Neural-network predictions for known or invented materials.

NaAgCa2Br6 in Amm2 | ML-r2SCAN+rVV10 | predicted E_gap: 3.56 eV
hexagonal Ca₇Ni₃ in P6₃mc | ML-r2SCAN | predicted E_gap: 0.00 eV